Surrogate-model predictions

P63/mcm Hf5Ge3(10-10) on Pnma LaGaO3(001)
functional: ML-estimated r²SCAN+rVV10
remark: this method failed a lab check: work of separation
work per unit area to separate the interface into two free surfaces: 3.19 J m⁻²

TaN-terminated TaN(0001) (ε-TaN type) covered by Pt3Sn(111)
functional: ML-estimated r²SCAN+rVV10
remark: this method has passed no lab check, and failed one on pairs that react
reversible work per unit area to separate the interface into two free surfaces: 2.31 J m⁻²